{"compound": "SnSi deposited on a-HfO₂", "method": "ML-r²SCAN", "remark": "a learned potential made the glass", "rigid work of separation [J/m²]": 1.08}
{"compound": "interface of β-ScGaO₃ with β-(Al₀.₇₅Ga₀.₂₅)₂O₃, coherently strained to (2̄01)-oriented β-Al₀.₅Ga₁.₅O₃", "method": "an ML model of a dielectric-dependent hybrid + spin-orbit coupling", "remark": "this method failed a lab check", "valence band offset (β-ScGaO₃ relative to β-Al₁.₅Ga₀.₅O₃) [eV]": 0.39}
{"compound": "ZrSc8Ru3W4O32", "space_group": "Cmm2", "method": "ML-r²SCAN", "estimated electronic band gap [eV]": 0.48}
{"compound": "CaBeSn", "space_group": "P63/mmc", "system": "(0001) surface", "method": "ML-r²SCAN", "work function φ [eV]": 1.77}
{"compound": "amorphous Ni80N11Mo9", "method": "ML-r²SCAN", "remark": "a learned potential made the glass; the modulus is about 15% above a fully relaxed glass's", "Young modulus [GPa]": 127}
{"compound": "BaIrZn", "space_group": "P63/mmc", "system": "(0001) surface", "method": "ML-r²SCAN", "work function φ [eV]": 1.75}
{"compound": "amorphous Mo88Al12 oxide", "method": "ML-r2SCAN with HSE06's shift", "remark": "a learned potential made the glass; this method failed a lab check", "estimated Tauc bandgap E_g [eV]": 3.96}
{"compound": "YTa2O5N", "space_group": "Pnma", "system": "Y vacancy", "method": "ML-HSE06", "remark": "further charges may be stable", "(0/-1) charge transition level above the VBM [eV]": 1.15}
{"compound": "bcc Cr", "system": "dilute Y impurity", "method": "ML-r²SCAN", "enthalpy of solution from the pure element [eV]": 3.23}
{"compound": "MnMg₂", "space_group": "Cmme", "system": "(100) slab", "method": "ML-r²SCAN", "work function φ [eV]": 3.51}
{"compound": "Pt₂Ge/SiGe(110)", "method": "ML-r²SCAN", "γ_int [J/m²]": -0.25}
{"compound": "BiTaO₄", "space_group": "P1̄", "system": "hydrogen at an interstitial site", "method": "an ML model of the study of a defect (r2SCAN, against HSE06's band edges)", "remark": "further charges may be stable", "ΔH_f of the defect at E_F = E_VBM + E_g/2 in its most favorable growth limit [eV]": 0.36}
{"compound": "Pnma CaSnO3(001) on F-43m ZnS(110), fit 3", "method": "ML-r2SCAN+rVV10 with HSE06 band edges", "valence band offset (CaSnO₃ relative to ZnS) [eV]": -1.90}
{"compound": "KSn3O8", "space_group": "P21/c", "method": "ML-PBE0", "static ε_r": 10.0}
{"compound": "Nd5Si2Te2", "space_group": "Cmce", "system": "(100) surface", "method": "ML-r²SCAN", "work function φ [eV]": 3.45}
{"compound": "largely disordered Ni₃W deposited on a-ZrO₂, with 7 interfacial O atoms per nm²", "method": "ML-r²SCAN", "remark": "a learned potential made the glass", "rigid work of separation [J/m²]": 2.77}